ML-r2SCAN gives a neutral N vacancy defect in HfN4Y4 [I4/m, tetragonal] (N-rich) a formation enthalpy of 4.31 eV.

ML-r²SCAN+rVV10 gives C10H8RbCuN5O8 [P-1, triclinic] a hole effective mass m_h* of 22.0 m_0.

ML-HSE06+SOC gives the SiGe (Ge content 87.5%)–AlAsP (P content 12.5%) heterointerface grown on GaAs(001) (remark: this method failed a lab check) a conduction-band edge of AlAs0.875P0.125 above that of Si0.125Ge0.875 of -0.10 eV.

ML-r2SCAN gives crystalline Au3V on amorphous HfO2 with 2 O/nm² between them (remark: a learned potential made the glass) a W_sep (unrelaxed) of 2.21 J/m^2.